A fitted model's guesses for known or invented materials.

[ML-DFT-r2SCAN] Zr3In on amorphous ZrO2, with 7 interfacial O atoms per nm² (remark: a learned potential made the glass): unrelaxed W_sep = 3.43 J m-2